Estimates for ideal, clean interfaces

compound, method, remark, result
cubic LiZn (110) on top of full-Heusler Co2MnSn (110), surrogate r2SCAN+rVV10, -, work per unit area to separate the interface into two free surfaces 2.88 J/m²
face-centered cubic rhodium (111) on top of FeB-type zirconium monogermanide (010), surrogate r2SCAN+rVV10, -, work per unit area to separate the interface into two free surfaces 4.18 J/m²
Im-3m Na(100) on P63/mmc PdTe(10-10), surrogate r2SCAN+rVV10, -, work per unit area to separate the interface into two free surfaces 1.38 J/m²
cubic silicon (110) on top of rhombohedral KYS2 (0001), surrogate r2SCAN+rVV10, -, work per unit area to separate the interface into two free surfaces 0.31 J/m²
orthorhombic Hf3AlN (010) on top of rhombohedral nickel carbide (01-12), surrogate r2SCAN+rVV10, -, work per unit area to separate the interface into two free surfaces 5.5 J/m²
B1 magnesium oxide (100) on top of cubic SnF3 (100), surrogate r2SCAN+rVV10, -, work per unit area to separate the interface into two free surfaces 0.55 J/m²
P-3m1 MgCl2(0001) on Cmm2 V2MoO8(010), surrogate r2SCAN+rVV10, -, work per unit area to separate the interface into two free surfaces 0.18 J/m²
cubic LaRh2 (100) on top of B1 lithium fluoride (100), surrogate r2SCAN+rVV10, this method failed a lab check: work of separation, work per unit area to separate the interface into two free surfaces 0.54 J/m²
tantalum (110) on top of lithium niobate (11−20), surrogate r2SCAN+rVV10, this method failed a lab check: a work of adhesion's change between two substrates, reversible work per unit area to separate the interface into two free surfaces 2.63 J/m²
Pm-3m PbTiO3(100) on Pnma CuSbS2(001), surrogate r2SCAN+rVV10, -, work per unit area to separate the interface into two free surfaces 0.59 J/m²
hexagonal tungsten mononitride (10-10) on top of cubic Co2MnSi (110), surrogate r2SCAN+rVV10, -, work per unit area to separate the interface into two free surfaces 2.29 J/m²
β-Co (111) on top of hexagonal SrAgP (10-12), surrogate r2SCAN+rVV10, this method failed a lab check: work of separation, work per unit area to separate the interface into two free surfaces 2.12 J/m²